Estimated by a model fitted to DFT

Formula & Space group & Case & Functional & Remark & Result \\
\hline
α-Al2O3 & - & Cu_i-Na_i complex & surrogate HSE06 & - & binding energy associated with Cu_i(+2) + Na_i(+1) → Cu_i–Na_i(+3) -0.57 eV \\
wurtzite AlN & P63mc & As_N-Cd_Al complex & ML-predicted HSE06 & - & binding energy (positive if they attract) (As_N(+1) + Cd_Al(0) → As_N–Cd_Al(+1)) 1.6 eV \\
tungstenite (WS2) & P63/mmc & Ga on W's site next to N on S's site & ML-HSE06 & - & energy gain upon Ga_W(-1) + N_S(0) → Ga_W–N_S(-1) 0.1 eV \\
cubic diamond (C) & - & interstitial Ni next to a single O interstitial & estimated HSE06 & - & binding energy of the -1 complex 2.34 eV \\
zinc-blende SiGe & - & nearest-neighbour configuration of Mg substituting for Si and substitutional B on the Si site, an ordered alloy & ML-estimated HSE06 & shallow levels aren't counted & transition level above valence band (-1/-2) 0.42 eV \\
InP & - & mobile interstitial Au [+1], zinc-blende & ML-estimated r2SCAN & - & migration energy 0.67 eV \\
monoclinic ZrO2 & P21/c & Y replacing a Zr atom beside Ag on the Zr site & estimated HSE06 & shallow levels aren't counted & -3/-4 level, VBM-referenced 2.15 eV \\
bixbyite In2O3 & - & nearest-neighbor pair of zirconium on the indium site and silicon in place of one oxygen atom & surrogate HSE06 & shallow levels aren't counted & +5/+3 charge-state transition energy above the VBM 1.56 eV \\
silicon & - & Cu-on-Si substitution as a nearest neighbour of one Co atom in an interstitial position & surrogate HSE06 & - & binding energy in the neutral charge state 1.69 eV \\
monoclinic Ga2O3 & - & one Ga atom in an interstitial position immediately neighbouring interstitial O & estimated HSE06 & shallow levels aren't counted & E(+3/+1) − E_VBM 1.72 eV \\
wurtzite GaN & - & As occupying one N site paired with one Cu atom in an interstitial position at nearest-neighbour distance & ML-estimated HSE06 & shallow levels aren't counted & thermodynamic +1/-1 level above the valence band 3.04 eV \\
wurtzite ZnO & - & In_Zn substitutional defect immediately neighbouring a single Zn interstitial & ML-predicted HSE06 & - & binding energy of the pair in charge state +1 -0.5 eV \\
orthorhombic Si2N2O & - & Hf on Si's site next to Mo on Si's site & ML-predicted HSE06 & - & fixed-charge binding energy (q = +1) 0.26 eV \\
bulk 2H-MoS2 & - & H interstitial and La substituting for Mo side by side & ML-estimated HSE06 & - & binding energy of the 0 complex 0.89 eV \\
rock-salt MgO & - & nearest-neighbour pair of interstitial H and Sn at a site normally held by Mg & ML-HSE06 & - & binding energy (positive if they attract) (Sn_Mg(+2) + H_i(+1) → Sn_Mg–H_i(+3)) -0.87 eV \\
HfZrO4 & Pc & complex of substitutional Ta on the Zr site and substitutional Ti on the Hf site at nearest-neighbour separation, an ordered alloy & ML-estimated HSE06 & - & binding energy of the -3 complex -0.08 eV \\
monoclinic HfO2 & - & substitutional S on the O site and the C interstitial on neighbouring sites & estimated HSE06 & - & binding energy associated with S_O(0) + C_i(-3) → S_O–C_i(-3) 0.69 eV \\
bixbyite Y2O3 & - & Ti_Y-V_O pair & estimated HSE06 & - & binding energy (positive if they attract) (Ti_Y(+1) + v_O(+1) → Ti_Y–v_O(+2)) 0.21 eV \\
alpha-SnO & P4/nmm & complex of a Ba atom occupying a Sn site and Zn in place of one Sn atom & surrogate HSE06 & - & complex binding energy with E_F at mid-gap 0.23 eV \\
sphalerite ZnSe & - & N_Se-O_Se pair & estimated HSE06 & - & charge-conserving binding energy for N_Se(-1) + O_Se(0) → N_Se–O_Se(-1) 0.1 eV \\
4H-SiC & - & nearest-neighbor pair of interstitial hydrogen and a Sn_Si substitution & surrogate HSE06 & - & association energy for Sn_Si(0) + H_i(-1) → Sn_Si–H_i(-1) 0.14 eV \\
diamond-cubic Ge & - & first-neighbour pair formed by the Ni interstitial and Sn occupying one Ge site & estimated HSE06 & - & pair binding energy (Sn_Ge(0) + Ni_i(0) → Sn_Ge–Ni_i(0)) -0.03 eV \\
α-quartz SiO2 & - & single Ag atom replacing Si adjacent to a single Ca atom replacing Si & ML-predicted HSE06 & shallow levels aren't counted & transition level for -1/-2 relative to the VBM 3.64 eV \\
rutile SnO2 & - & N at a site normally held by O as a nearest neighbour of substitutional Ca on the Sn site & ML-estimated HSE06 & shallow levels aren't counted & ε(+2/+1) − E_V 1.28 eV \\